Q: What does ML-r2SCAN give for HgCaSrP₂ in No. 4 (temperature: 300)?
A: The mean lattice thermal conductivity with one isotope of each element at 300 K by the Boltzmann equation in r2SCAN is 1.20 W/(m K).

Task: estimate the ML-r2SCAN+rVV10 result for ordered GaSb₀.₂₅As₀.₇₅ in No. 38 (at 300 K).
Answer: isotopically pure lattice thermal conductivity 25.9 W/(m K)

Q: What does ML-r2SCAN+rVV10 give for TlDySe2 in R-3m (at 300 K)?
A: The isotopically pure lattice thermal conductivity is 1.59 W/(m K).

Task: estimate the ML-r2SCAN result for Zr₂ScO₄N in No. 63 (at 300 K).
Answer: isotopically pure lattice thermal conductivity 11.9 W/(m K)

Q: What does ML-r2SCAN give for Ag₂K₄AsP in No. 38?
A: The mean lattice thermal conductivity with one isotope of each element at 300 K by the Boltzmann equation in r2SCAN is 1.12 W/(m K).

Q: What does ML-r2SCAN give for AlKAs₃P in No. 62 (temperature: 300)?
A: The mean lattice thermal conductivity with one isotope of each element at 300 K by the Boltzmann equation in r2SCAN is 2.75 W/(m K).

Task: estimate the ML-r2SCAN result for HfAg₂CaO₄ in No. 12 (at 300 K).
Answer: isotopically pure lattice thermal conductivity 8.9 W/(m K)

Q: What does ML-r2SCAN give for Pt₃PdS₄ in No. 84 (temperature: 300)?
A: The mean lattice thermal conductivity with one isotope of each element at 300 K by the Boltzmann equation in r2SCAN is 28.2 W/(m K).

Task: estimate the ML-r2SCAN result for Ge₇Se₁₂Cl₄ in No. 81 (temperature: 300).
Answer: mean lattice thermal conductivity with one isotope of each element at 300 K by the Boltzmann equation in r2SCAN 0.74 W/(m K)

Task: estimate the ML-r2SCAN result for GaBAs2 in I-42d (at 300 K).
Answer: isotopically pure lattice thermal conductivity 50 W/(m K)

Task: estimate the ML-r2SCAN result for La4Al9Bi3Te6S18 in R3m (temperature: 300).
Answer: mean lattice thermal conductivity with one isotope of each element at 300 K by the Boltzmann equation in r2SCAN 1.03 W/(m K)

Q: What does ML-r2SCAN give for GaCs₃P₂ in No. 14?
A: The mean lattice thermal conductivity with one isotope of each element at 300 K by the Boltzmann equation in r2SCAN is 0.35 W/(m K).

Q: What does ML-r2SCAN+rVV10 give for GaAl2As3 in Cc (at 300 K)?
A: The isotopically pure lattice thermal conductivity is 40 W/(m K).

Q: What does ML-r2SCAN+rVV10 give for SnMg₂S₄ in No. 65 (temperature: 300)?
A: The mean lattice thermal conductivity with one isotope of each element at 300 K by the Boltzmann equation in r2SCAN is 5.3 W/(m K).

Q: What does ML-r2SCAN give for SnZn₂SiN₄ in No. 7 (temperature: 300)?
A: The mean lattice thermal conductivity with one isotope of each element at 300 K by the Boltzmann equation in r2SCAN is 37 W/(m K).

Task: estimate the ML-r2SCAN result for WYN₃ in No. 15 (at 300 K).
Answer: isotopically pure lattice thermal conductivity 6.8 W/(m K)